ML estimates (not first-principles results):

With ML-r²SCAN with HSE06 band edges, we obtain for nitrogen-site carbon in LiCa7Hf9N17 (I-4) (in the growth environment that most promotes this defect) (remark: further charges may be stable) a formation energy with Fermi level in mid gap of 1.6 eV.
Calculations on hafnium-site aluminum in HfS2 (Fd-3m) (in the growth environment that most promotes this defect) with ML-r²SCAN with HSE06 band edges (remark: further charges may be stable) yield a formation energy with Fermi level in mid gap of 1.1 eV.
With ML-r²SCAN with HSE06 band edges, we obtain for F on O's site in KBePO4 (Pna21) (in the growth that favours it most) (remark: further charges may be stable) a formation energy with Fermi level in mid gap of 1.2 eV.
Calculations on arsenic-site carbon in CoAs3 (Im-3) (in the growth environment that most promotes this defect) with ML-r²SCAN with HSE06 band edges (remark: further charges may be stable) yield a formation energy with Fermi level in mid gap of 3.3 eV.